ML estimates for known or invented materials

[ML-r2SCAN+rVV10 with HSE06 band edges] Rh(111) on Ga2O3(010) (β-gallia structure): n-type Schottky barrier height = 1.39 eV
[ML-r2SCAN+rVV10 with HSE06 band edges] Li2O (110) (antifluorite structure)/Fe (110) interface: n-type Schottky barrier height = 3.13 eV